Surrogate-model predictions

Im-3m Mo(100) on P63/m Ti3Se4(10-10) was studied in ML-estimated r2SCAN+rVV10, where its work of separation equals 2.41 J/m2.